formula, space group, method, estimated band gap in the presence of spin-orbit coupling [eV]
yttrium rhodium indium germanide (YRhIn4Ge2), R-3m, ML-r2SCAN meta-GGA, 0.00
calcium manganese oxide (Ca3MnO4), P4_2/mbc, ML-r²SCAN+U, 3.00
Y-Mg-Au-Ga compound YMg2Au4Ga, R-3m, ML-r2SCAN meta-GGA, 0.00
Co-Au-Al compound Co2AuAl3, Imm2, ML-r2SCAN meta-GGA, 0.00
Ag-Au-Zn compound AgAu2Zn3, P4/mmm, ML-r2SCAN meta-GGA, 0.00
MnWSiO6, Pc, ML-r²SCAN+U, 1.62
Mg-Pt-Fe compound Mg3Pt2Fe, P4/mmm, ML-r2SCAN meta-GGA, 0.00
La2Ca2Sb2N, I4/mmm, ML-r2SCAN meta-GGA, 0.00